These calculated values have been blurred a little, so none is exact

Task: estimate the approximate r2SCAN result for the +1 state of the Ag interstitial in 3C-SiC.
Answer: diffusion barrier (in all three dimensions) 1.03 eV

Task: estimate the approximate r2SCAN result for the +2 state of the interstitial S atom in orthorhombic YF3.
Answer: hopping barrier for long-range diffusion (along [0 1 0]) 0.98 eV

Task: estimate the approximate HSE06 result for mobile interstitial Au [+1] in α-quartz SiO2.
Answer: hopping barrier for long-range diffusion (along [0 0 1]) 0.25 eV

Q: What does approximate r2SCAN give for migration of interstitial P in HfSiO4 (I41/amd) (zircon-type, charge +5) (remark: r2SCAN's barrier changed by -0.31 eV from the smaller supercell to the larger, so it may not be converged in the cell's size; In r2SCAN a form with the displaced host atom further from the guest, or the host further rearranged, lies up to 0.6 eV below the lowest compact form)?
A: The kinetic barrier to long-range diffusion (along [0 0 1]) is 1.02 eV.

Task: estimate the approximate r2SCAN result for Zr(Ta) diffusing via V(Ta) in TaN (P-6m2) (WC-type).
Answer: long-range migration barrier (in all three dimensions) 4.21 eV

Q: What does approximate HSE06 give for Ge interstitial with charge 0 in GaAs (zinc-blende)?
A: The diffusion barrier (in all three dimensions) is 1.01 eV.

Task: estimate the approximate HSE06 result for N hopping via vacancies in Y3Al5O12 (Ia-3d) (garnet, on O's site, paired with a vacancy of O, charge -1) (remark: At the highest saddle the closed shell isn't the lowest electronic state).
Answer: activation energy for migration (along [1 -1 -1]) 2.98 eV

Task: estimate the approximate r2SCAN result for Ta(i) in charge state +5 in HfZrO4 (Pc) (ordered ferroelectric) (remark: The r2SCAN search in the smaller supercell gave a path whose top lies 0.3 eV above this path's highest saddle in that same cell; r2SCAN's barrier changed by -0.65 eV from the smaller supercell to the larger, so it may not be converged in the cell's size).
Answer: kinetic barrier to long-range diffusion (along [1 0 -1]) 2.32 eV

Task: estimate the approximate r2SCAN result for N migration by the interstitial mechanism in TiO2 (P42/mnm) (rutile, charge +3).
Answer: migration barrier (in all three dimensions) 1.18 eV

Task: estimate the approximate r2SCAN result for Ta in interstitial configuration [+5] in Al2O3 (C2/m) (θ-phase) (remark: r2SCAN's barrier changed by +0.77 eV from the smaller supercell to the larger, so it may not be converged in the cell's size; In r2SCAN a form with the displaced host atom further from the guest, or the host further rearranged, lies up to 0.3 eV below the lowest compact form; The r2SCAN search in 240 sites also met a path whose top is at only about 2.1 eV).
Answer: activation energy for migration (along [0 1 0]) 2.09 eV

Task: estimate the approximate r2SCAN result for Cr migration by the interstitial mechanism in LaAlO3 (R-3c) (rhombohedral, charge +2, unpaired electrons: 4).
Answer: rate-limiting migration barrier (in all three dimensions) 1.56 eV

Task: estimate the approximate HSE06 result for chlorine migration by the interstitial mechanism in MoS2 (P63/mmc) (bulk 2H, charge +1).
Answer: hopping barrier for long-range diffusion (within the (0 0 1) plane) 0.15 eV

Task: estimate the approximate r2SCAN result for H migration by the interstitial mechanism in CoSi2 (Fm-3m) (fluorite-type).
Answer: migration barrier (in all three dimensions) 0.03 eV

Task: estimate the approximate HSE06 result for N interstitial with charge +3 in InGaZnO4 (P2/m) (ordered crystalline).
Answer: migration barrier (along [0 1 0]) 1.52 eV

Q: What does approximate r2SCAN give for C on N moving with a neighbouring V_N [+2] in AlN (wurtzite)?
A: The energy barrier for diffusion (excluding formation) (within the (0 0 1) plane) is 3.37 eV.

Task: estimate the approximate r2SCAN result for N_i in bcc Mo.
Answer: activation energy for migration (in all three dimensions) 0.7 eV

Task: estimate the approximate r2SCAN result for the +6 state of the interstitial W atom in monoclinic ZrO2 (remark: r2SCAN's barrier changed by -0.81 eV from the smaller supercell to the larger, so it may not be converged in the cell's size; The r2SCAN search in 96 sites also met a path whose top is at only about 2.0 eV).
Answer: diffusion barrier (along [1 0 1]) 2.38 eV

Task: estimate the approximate r2SCAN result for He on interstitial sites, q = 0 in BAs (F-43m) (zinc-blende).
Answer: migration enthalpy (in all three dimensions) 1.77 eV

Task: estimate the approximate r2SCAN result for As migration by the interstitial mechanism in ZrSiO4 (I41/amd) (zircon-type, charge -1).
Answer: kinetic barrier to long-range diffusion (along [0 0 1]) 0.95 eV

Q: What does approximate r2SCAN give for interstitially diffusing Ge [+2] in CaF2 (Fm-3m) (fluorite-type) (remark: r2SCAN's barrier changed by -0.34 eV from the smaller supercell to the larger, so it may not be converged in the cell's size)?
A: The long-range migration barrier (in all three dimensions) is 2.34 eV.

Task: estimate the approximate r2SCAN result for migration of interstitial Mn in SiGe (F-43m) (ordered zinc-blende, charge 0, unpaired electrons: 3).
Answer: activation energy for migration (in all three dimensions) 0.44 eV

Q: What does approximate r2SCAN give for Mo atom at an interstitial site [+6] in SrTiO3 (tetragonal) (remark: In r2SCAN a form with the displaced host atom further from the guest, or the host further rearranged, lies up to 0.1 eV below the lowest compact form)?
A: The energy barrier for diffusion (excluding formation) (in all three dimensions) is 3.11 eV.

Task: estimate the approximate r2SCAN result for the +2 state of Ni atom at an interstitial site in HfO2 (P21/c) (monoclinic) (remark: At the highest saddle the closed shell isn't the lowest electronic state; If the spin changes on the way, to 2 unpaired electrons, the barrier in r2SCAN could be as low as 3.27 eV; If the spin changes on the way, to 2 unpaired electrons, the barrier in HSE06 could be as low as 3.10 eV).
Answer: migration enthalpy (within the (1 0 0) plane) 3.72 eV

Q: What does approximate r2SCAN give for diffusing Ta interstitials, q = +2 in GaN (P63mc) (wurtzite, unpaired electrons: 1)?
A: The migration enthalpy (within the (0 0 1) plane) is 1.06 eV.